A fitted model's guesses:

When an As substitutional on Se (As_Se) in CsTeSe₃ (space group P2₁/c) is calculated with ML-hybrid DFT (HSE06) (remark: further charges may be stable), the (0/-1) thermodynamic transition level above the valence band edge is 0.28 eV.
We ran ML-r²SCAN with hybrid band edges on InAlAs₂ covered by amorphous Al₀.₈B₀.₂O₀.₆N₀.₆ (remark: a learned potential made the glass; this method failed a lab check) and found that its CBO (Al₀.₈B₀.₂O₀.₆N₀.₆ − InAlAs₂) is 1.75 eV.
We ran ML-hybrid DFT (HSE06) on La₂ZnSn₂ (space group C2/m) and found that its estimated band gap is 0.00 eV.
When a Sb substitutional on Sn (Sb_Sn) in SrCaSn (space group Pnma) is calculated with ML-hybrid DFT (HSE06) (remark: further charges may be stable), the (+1/0) thermodynamic transition level above the valence band edge is 0.67 eV.
When P63mc MgTe(10-10) on Fm-3m Cu(111), fit 4 is calculated with ML-r²SCAN+rVV10 (remark: this method failed a lab check), the work of separation W_sep is 1.28 J m-2.
When the cubic TiN(100)/orthorhombic Y₃GaO₆(110) interface is calculated with ML-r²SCAN+rVV10 (remark: this method failed a lab check), the work of separation W_sep is 1.13 J m-2.
We ran ML-DFT (r2SCAN) on TaV4S8 (space group Cm) and found that its E_f is -1.22 eV per atom.
When the ordered Cd₀.₅Zn₀.₅Se(112) surface (space group P4̄m2) is calculated with ML-DFT (r2SCAN), the γ_surf is 0.38 J m-2.
When the (110) surface of NiS (space group P213) is calculated with ML-RPBE, the E_ads(O) from RPBE is 1.58 eV.
When melt-quenched amorphous SiAlOxNy (Si:Al = 83:17, O:N = 60:40) is calculated with ML-r²SCAN with HSE06's shift (remark: a learned potential made the glass; this method failed a lab check), the estimated Tauc-plot optical bandgap is 5.41 eV.
When the A15 Nb₃Te(111)/cubic YN(100) interface is calculated with ML-r²SCAN+rVV10 with HSE06 band edges (remark: this method failed a lab check), the electron injection barrier is -0.26 eV.
We ran ML-HSE06 with spin–orbit coupling on In₀.₁₂₅Al₀.₅Ga₀.₃₇₅N/AlGaN (18.75% Al), strained to GaN (0001) (remark: this method failed a lab check) and found that its CBO (Al₀.₁₈₇₅Ga₀.₈₁₂₅N − In₀.₁₂₅Al₀.₅Ga₀.₃₇₅N) is 0.03 eV.
When the Si–Ir exchange defect in Li₂IrSi₃ (space group P6₃/mmc) (charge: 0) is calculated with ML-DFT (r2SCAN), the site-exchange energy for two neighboring atoms is 1.61 eV.
We ran ML-r²SCAN with HSE06 band edges on a Zr₂Ag/Si(111) stack (remark: this method failed a lab check) and found that its electron injection barrier is 0.27 eV.
We ran ML-r²SCAN+D4 on the Zn₂Co₃IrS₈(100) surface (space group P4̄3m) and found that its γ_surf is 1.11 J m-2.
When In₀.₈₇₅Ga₀.₁₂₅As₀.₃₇₅P₀.₆₂₅/GaAsSb (37.5% Sb), strained to GaSb (001) is calculated with ML-HSE06 with spin–orbit coupling (remark: this method failed a lab check), the CBO (GaAs₀.₆₂₅Sb₀.₃₇₅ − In₀.₈₇₅Ga₀.₁₂₅As₀.₃₇₅P₀.₆₂₅) is 0.06 eV.